{"formula": "Tl2In2Se3Te", "sg": "C2, No. 5", "xc": "ML-DFT (r2SCAN)", "electron polaron effective mass [m₀]": 0.4}
{"formula": "BaSeS3", "sg": "Pnma, No. 62", "xc": "ML-r2SCAN+rVV10 and r2SCAN", "electron polaron effective mass [m₀]": 1.1}
{"formula": "Tl2CoSnS4", "sg": "I-42m, No. 121", "xc": "ML-DFT (r2SCAN)", "electron polaron effective mass [m₀]": 0.8}
{"formula": "Ba2NiGe2OS6", "sg": "P-421m, No. 113", "xc": "ML-DFT (r2SCAN)", "electron polaron effective mass [m₀]": 2.3}
{"formula": "Tb4Si2TeO13", "sg": "R3m", "xc": "ML-DFT (r2SCAN)", "electron polaron effective mass [m₀]": 1.2}
{"formula": "LaGeFeO5", "sg": "P31, No. 144", "xc": "ML-DFT (r2SCAN)", "electron polaron effective mass [m₀]": 12}
{"formula": "Ba3LaScS6", "sg": "R-3c, No. 167", "xc": "ML-r2SCAN+rVV10 and r2SCAN", "electron polaron effective mass [m₀]": 3.6}
{"formula": "K7Gd2Ag7Sn8S26", "sg": "C2/m", "xc": "ML-DFT (r2SCAN)", "electron polaron effective mass [m₀]": 0.5}